Nb24SnGe6Se (P-1) | ML-r2SCAN | predicted bandgap energy 0.00 eV
Cs3Na2Al3RuF18 (R3m) | ML-r2SCAN | predicted bandgap energy 0.94 eV
CaZn11 (Pm-3m) | ML-r2SCAN | predicted bandgap energy 0.00 eV
Ti3Fe2P3Au3N4 (C2) | ML-r2SCAN | predicted bandgap energy 0.00 eV